Predictions of a model fitted to DFT for known or invented materials (not calculations):

[ML-r2SCAN+rVV10] Ba2Sn3CaTe6 (space group C2/m): Poisson coefficient = 0.268
[ML-r²SCAN] SrHf4MgNi2O12 (space group Cmc21): Poisson coefficient = 0.286